These calculated values have been blurred a little, so none is exact

| formula | symmetry | system | functional | remark | result |
|---|---|---|---|---|---|
| germanium | - | C on Ge's site next to P on Ge's site | approximate HSE06 | - | location of ε(+1/0) above the valence band edge 0.77 eV |
| alpha-quartz GeO2 | - | Si_Ge-Y_Ge complex | approximate HSE06 | Si_Ge–Y_Ge can rearrange into a lower defect; the host may rearrange around Si_Ge–Y_Ge(+1); the host may rearrange around Si_Ge–Y_Ge(+2) | +2/+1 level relative to the VBM 0.48 eV |
| alpha-Al2O3 | R-3c | Zn substituting for Al beside a Hf_Al substitution | approximate HSE06 | - | E(0/-1) − E_VBM 6.76 eV |
| monoclinic HfO2 | - | substitutional W on the Hf sublattice paired with a missing O atom | approximate HSE06 | - | transition level above valence band (+4/+3) 2.49 eV |
| HfZrO4 | Pc | vacancy on the Hf sublattice paired with the F_O substitutional defect at nearest-neighbour distance, an ordered alloy | approximate HSE06 | F_O–v_Hf(+1) can rearrange into a lower defect; the host may rearrange around F_O–v_Hf(+1); the host may rearrange around F_O–v_Hf(0); F_O–v_Hf can rearrange into a lower defect | energy of the +1/0 transition above the valence band top 1.33 eV |
| 4H-SiC | - | Al on Si's site next to Be on Si's site | approximate HSE06 | Al_Si–Be_Si(+1) may not be converged; at or just beyond a band edge in HSE06 | location of ε(+1/0) above the valence band edge -0.34 eV |
| wurtzite GaN | - | Li on Ga's site next to interstitial Li | approximate HSE06 | - | transition level for 0/-1 relative to the VBM 0.48 eV |
| rock-salt MgO | - | complex of N on the O sublattice and Ga at a site normally held by Mg at nearest-neighbour separation | approximate HSE06 | - | +1/0 level, VBM-referenced 1.19 eV |
| Si2N2O | Cmc21 | P on the Si site | approximate HSE06 | some electrons of P_Si(-3) may be the host's own | transition level above valence band (-1/-3) 6.15 eV |
| wurtzite AlN | P63mc | S on N's site next to Y on Al's site | approximate HSE06 | - | +1/0 level relative to the VBM 5.1 eV |
| diamond | - | B_C-Si_C pair | approximate HSE06 | - | 0/-1 thermodynamic level (from VBM) 1.43 eV |
| hafnon, HfSiO4 | - | B on Si's site next to a vacancy of O | approximate HSE06 | - | ε(+2/+1) − E_V -0.02 eV |
| α-quartz SiO2 | - | nearest-neighbour configuration of Al at a site normally held by Si and substitutional Zr on the Si site | approximate HSE06 | the host may rearrange around Al_Si–Zr_Si(+1) | position of the +1/0 level above the VBM -0.01 eV |
| hexagonal La2O3 | - | F on O's site next to Si on La's site | approximate HSE06 | some electrons of F_O–Si_La(-5) may be the host's own; F_O–Si_La(-5) may not be converged; the host may rearrange around F_O–Si_La(-5) | transition level above valence band (0/-5) 4.85 eV |